Surrogate-model predictions

monoclinic HfO2 [P21/c], interstitial Cu next to interstitial N by estimated hybrid DFT (HSE06) (remark: shallow levels aren't counted) → (0/2−) level relative to the valence band maximum 3.47 eV